Estimates, from a fitted model

For each compound: ML-estimated lattice part of the thermal conductivity [W/mK]; ML-estimated formation enthalpy [eV/atom]; ML-estimated Debye temperature [K]; ML-estimated linear expansion coefficient [10⁻⁶/K]; ML-estimated total thermal conductivity [W/(m K)]
NbCu2C 8 -0.18 380 10 19.9
Pb0.71Sn0.29S 0.77 -0.50 203 20 0.69
K2Bi8Te13 0.78 -0.32 148 18 0.80
InGeTe3Pd3Se2 1.1 -0.39 187 13 0.82
BiGeTe3 0.73 -0.18 163 15 0.71
Pb0.1Co0.9H4C4N2Cl2 2.2 -0.21 254 24 2.10
CsAlTe2 [I-42d, #122] 0.9 -1.0 119 26 1.17
Nd0.85Fe4Sn0.1In11.9 1.5 -0.11 244 17 8.8
BaNaAs 1.4 -1.0 228 19 1.36
Al2Ho6Mn 2.3 -0.28 227 13 1.23
Er0.96Y0.04NiSb 3.6 -1.0 318 12 3.16
CaCo3Sn7 1.8 -0.25 291 15 6.2
Sb2SeI [R-3m] 0.69 -0.21 158 20 0.72
VCoAl2 20 -0.39 577 12 24.6
Sc0.243Ta0.567CoSb 3.8 -0.46 346 9 3.75
BSe [P-3m1, #164] 79 -0.39 340 9 80
Ge0.52Sn0.48Se 1.0 -0.38 196 14 0.97
Si3Ru [P4_2/mnm, #136] 9 -0.32 559 9 12.2
Na2Eu3Zn2Co6P8 3.8 -0.8 323 15 6.2
ZnGaCuSe3 5.5 -0.68 264 10 2.86
Ba6Zr4Sb2Pb2S19 0.78 -1.7 248 14 0.62
Mg5Ga2Sb6 2.0 -0.31 240 12 2.59
BeSiSb2 37 -0.01 335 5.6 37.7
RbAg3O2 0.9 -0.52 152 24 0.89